Machine-learning estimates, not calculations

We ran estimated HSE06 on the Ba_Hf-Be_Hf complex in monoclinic HfO2 (P21/c) (remark: shallow levels aren't counted) and found that its transition level above valence band (-3/-4) is 2.68 eV.
We ran ML-HSE06 on Ca in place of one Si atom paired with Na on the Si site in Si2N2O (Cmc21) and found that its binding energy with pair and constituents neutral is 2.28 eV.